Machine-learning estimates, not calculations

Formula  Symmetry  Case  Method  Remark  Result
GaP  -  (V_P–Mg_Ga) defect complex  surrogate HSE06 hybrid DFT  shallow levels aren't counted  transition level above valence band (+2/0) 0.34 eV
cubic Sc2O3  Ia-3  Cd on Sc's site next to Te on O's site  ML-estimated HSE06 hybrid DFT  shallow levels aren't counted  transition level above valence band (+1/-1) 2.3 eV
ZnO  -  (Ni_i–C_i) defect complex  ML-HSE06 hybrid DFT  shallow levels aren't counted  transition level above valence band (+1/0) 2.21 eV
orthorhombic HfO2  Pca21, no. 29  (Lu_Hf–F_O) defect complex  ML-estimated HSE06 hybrid DFT  shallow levels aren't counted  transition level above valence band (0/-2) 5.62 eV